Approximate values: calculated results with some random noise added.

The approximate DFT-r2SCAN functional places the unrelaxed W_sep for largely disordered Pb3Nb on amorphous Al2O3 with 2 O/nm² between them (remark: a learned potential made the glass) at about 1.33 J/m^2.
For reference, the approximate r²SCAN+rVV10 with HSE06 band edges valence band step from the substrate to the film for a film of tetragonal AgGaS2(101) on cubic Ge(110) is -1.21 eV.
Entry for interstitial phosphorus diffusion in rhombohedral TaLiO3 (R3c, q=+3): approximate DFT-r2SCAN migration barrier within the (0 0 1) plane = 3.6 eV.
Evaluating the valence band step from the substrate to the film for F-43m CdS(110) on R-3m Sr2NI(10-14) with approximate r²SCAN+rVV10 with HSE06 band edges gives -1.16 eV.
Applied to a Ti2AlC/AlSb(001) stack (remark: this method failed a lab check: a barrier's change between two contacts on one III–V crystal; this method failed a lab check: a barrier's change between two nitrides or other such compounds on Si or Ge), approximate r²SCAN with HSE06 band edges gives the electron Schottky barrier as about 0.72 eV.
For the relative energy (Ga site in bulk-like GaN vs. main interface site) for Fe in place of Al or Ga at the interface of Al0.25Ga0.75N on GaN(0001) (2.85×10¹⁴ per cm²), the approximate DFT-HSE06 value is -0.03 eV.
Note on the Al0.25Ga0.75As/GaAs(001) heterojunction with an interfacial P_As defect (at a coverage of 0.78 × 10¹⁴ atoms cm⁻²): ΔE_seg (Al0.25Ga0.75As bulk → interface) with approximate DFT-r2SCAN is 0.05 eV.
Within approximate dielectric-dependent hybrid + spin-orbit coupling, the conduction band step from the first layer to the second layer for PbTiO3/SrZr0.75Sn0.25O3 on KTaO3(001) (remark: this method failed a lab check: barrier for electrons) comes to about 2.24 eV.
For the Si_Al–Sr_La center in rhombohedral AlLaO3 (R-3c), the E_bind (energy cost of separating the pair) for neutral pair from neutral constituents expected from approximate DFT-HSE06 is 4.9 eV.
Using approximate HSE06 + spin-orbit coupling, we find that the valence band step from the second layer to the first layer for the interface of Zn0.9375Mg0.0625S0.5625Se0.4375 with MgS0.4375Se0.5625 grown on GaAs(001) is 0.75 eV.
The approximate DFT-HSE06 E_m along [0 0 1] for interstitial chlorine diffusion in orthorhombic Si2N2O (Cmc2_1, q=+1) is about 0.73 eV.
As for F_i at the In0.25Ga0.75As/GaAs(001) heterointerface (at a coverage of 1.56 × 10¹⁴ atoms cm⁻²), the interstitial site energy at the interface, referenced to the main interface site with approximate DFT-r2SCAN comes out at 0.1 eV.
What does approximate PBE0 give for the E_bind (energy cost of separating the pair) for F_O^{-1} + Ti_Hf^{-2} → (F_O-Ti_Hf)^{-3} of F on O's site next to Ti on Hf's site in HfSiO4 (I41/amd) (remark: the host may rearrange around F_O(-1))? about -1.10 eV.
Estimated ΔE_seg (GaAs bulk → interface) for scandium substituted for aluminum or gallium at the interface between Al0.5Ga0.5As and the GaAs(001) substrate (at a coverage of 0.78 × 10¹⁴ atoms cm⁻²) (approximate DFT-r2SCAN): -0.05 eV.
The entry for the Sc_Hf–Zr_Hf center in monoclinic HfO2 records the approximate DFT-HSE06 E_bind (energy cost of separating the pair) for neutral pair from neutral constituents as 0.15 eV.
If you need the migration barrier within the (0 0 1) plane for N migration by the vacancy mechanism in SiC (P63mc, 4H, on Si's site, paired with a vacancy of Si, charge -2, unpaired electrons: 1), approximate DFT-HSE06 gives 5.9 eV.
Approximate DFT-HSE06 predicts the E_mig for 3D diffusion for interstitial boron diffusion in fluorite-type CaF2 (Fm-3m, q=-1, unpaired electrons: 2) to be 1.13 eV.
Estimated E_mig for 3D diffusion for Ga migration by the vacancy mechanism in In2O3 (Ia-3, bixbyite, on In's site, paired with a vacancy of In, charge -3) (approximate DFT-r2SCAN): about 1.86 eV.
